Actually the ML-estimated index n of NaH6C6BN4F4 (Pc) is 1.49.
Actually the ML-estimated index n of Li3GaP2O8 is 1.61.
Actually the ML-estimated index n of CrCl2.82O0.18 (R-3) is 2.14.
Actually the ML-estimated index n of MnPbO4 is 2.64.
Actually the ML-estimated index n of SrTiF6 is 1.52.